Predictions of a model fitted to DFT for materials that may not exist (not first-principles results)

a-HfSiO4–MnSc interface
functional: ML-r2SCAN
remark: a learned potential made the glass
ideal work of separation with unrelaxed surfaces: 2.83 J/m2

a-HfO2–InMg interface
functional: ML-r2SCAN
remark: a learned potential made the glass
ideal work of separation with unrelaxed surfaces: 1.72 J/m2